These calculated values have been blurred a little, so none is exact

Compound; System; Method; Ec − ε(+/0) [eV]
alpha-quartz silica; boron–lithium defect pair (B_Si–Li_i); approximate HSE06; 7.22